Estimates, from a fitted model

# ML-estimated zero-frequency dielectric constant; ML-estimated thermal conductivity κ [W/mK]; ML-estimated band-gap energy [eV]; ML-estimated dielectric constant ε_∞
Tm2Si2S7 = 10.0 1.92 3.15 5.3
KYbSe2O6 = 8.6 2.11 3.43 3.02
K3Na9Ru6In4O24 = 12.9 3.38 1.02 4.76
Ba2Mg0.82Zn0.18WO6 = 19.1 3.27 3.68 4.15
Mg1.2Sr0.6Fe0.22SiO4 = 7.8 2.38 4.00 2.64
CaS0.7Se0.3 = 9.9 8.4 4.16 4.63
Sm3SCl3O6 = 11.9 1.51 5.41 3.46
La2Mn2O7 = 22.5 3.43 1.72 6.1
NaLiTiO3 = 16.1 2.23 3.96 3.61
Ba4CaNb4O15 (No. 164) = 47.7 1.31 3.83 4.48
Sr5Eu8Co4O21 = 17.5 3.29 2.36 4.70
Mg2ZnSi2S7 = 9.1 1.55 3.83 4.86
B3PrNi4O10 = 9.7 4.08 3.65 3.66
CuN = 9.4 14.0 1.48 11.2
HoCaPO5 = 12.0 2.47 6.88 3.17
Sr2NbEuO6 (No. 87) = 32.6 2.62 3.44 4.27